Estimates for ideal, clean interfaces

Calculations on GeTe(112̄0) [R3m] covered by CaCrO₄(101) [I4₁/amd] with surrogate r²SCAN+rVV10 yield a work of interfacial separation of 0.4 J/m2.
With surrogate r²SCAN+rVV10, we obtain for MgI₂(0001) [P3̄m1] covered by Mo₃Ga(111) [Pm3̄n] (remark: this method failed a lab check: work of separation) a work of interfacial separation of 0.8 J/m2.
Calculations on BaMg₂Sb₂(0001) [P3̄m1] covered by YZn(111) [Pm3̄m] with surrogate r²SCAN+rVV10 (remark: this method failed a lab check: work of separation) yield a work of interfacial separation of 1.9 J/m2.
With surrogate r²SCAN+rVV10, we obtain for SrTl(110) [Pm3̄m] covered by ScSb(100) [Fm3̄m] a work of interfacial separation of 1.1 J/m2.
Calculations on Bi₂Se₃(0001) [R3̄m] covered by Ru₂B₃(101̄2) [P6₃/mmc] with surrogate r²SCAN+rVV10 (remark: this method failed a lab check: work of separation) yield a work of interfacial separation of 1.1 J/m2.
With surrogate r²SCAN+rVV10, we obtain for Y₃TaO₇(110) [C222₁] covered by Pt(111) [Fm3̄m] (remark: this method failed a lab check: work of separation) a work of interfacial separation of 1.7 J/m2.
Calculations on SrRuO₃(010) [Pnma] covered by TaN(101̄0) [P6̄m2] with surrogate r²SCAN+rVV10 yield a work of interfacial separation of 2.4 J/m2.
With surrogate r²SCAN+rVV10, we obtain for NdZn(110) [Pm3̄m] covered by Nb₃Te(100) [Pm3̄n] a work of interfacial separation of 2.7 J/m2.
Calculations on the Ni(001)–ScN(001) (rock salt structure) interface with surrogate r²SCAN+rVV10 (remark: this method failed its lab check) yield a work of separation (WoS) of 2.3 J/m2.
With surrogate r²SCAN+rVV10, we obtain for TlBiS₂(0001) [R3̄m] covered by K₂S₃(100) [Cmc2₁] a work of interfacial separation of 0.2 J/m2.
With surrogate r²SCAN+rVV10, we obtain for TiSi(110) [Pnma] covered by In(101) [I4/mmm] a work of interfacial separation of 1.6 J/m2.
Calculations on Tc(101̄0) [P6₃/mmc] covered by Zr₂InN(0001) [P6₃/mmc] with surrogate r²SCAN+rVV10 yield a work of interfacial separation of 4.9 J/m2.